formula	space group	functional	Im ε_inter at ħω = 1.5 eV
monoclinic Ba5Pt	Cm	ML-DFT-r2SCAN	15.4
Sc11Ga4CoNi9	Amm2	ML-DFT-r2SCAN	23.2
tetragonal SrRhPdSi2	I-4m2	ML-DFT-r2SCAN	14.9
tetragonal NiRh2Mo	I-4m2	ML-DFT-r2SCAN	44.0
tetragonal Au4In3	I4/mmm	ML-DFT-r2SCAN	34.5
Pt15GaSn4	R-3m	ML-DFT-r2SCAN	33.1
hexagonal Dy2Co12P7	P-6	ML-DFT-r2SCAN	25.6
orthorhombic Ba2Cu3Ge5	Ibam	ML-DFT-r2SCAN	18.1
HfTa2Mn9	R-3m	ML-DFT-r2SCAN	33.8
monoclinic Pd4Zn5Al	C2/m	ML-DFT-r2SCAN	11.4
hexagonal BaAl6Pd15Au2	P-6	ML-DFT-r2SCAN	24.1
cubic ScAgAuZn	F-43m	ML-DFT-r2SCAN	11.9
Y7Al	Fm-3m	ML-DFT-r2SCAN	24.2
monoclinic La6InSiAsSe3	Pm	ML-r²SCAN+rVV10	9.2
tetragonal HoAuP2	P4/nmm	ML-DFT-r2SCAN	14.1
monoclinic Y8Pd2In	C2/m	ML-DFT-r2SCAN	23.5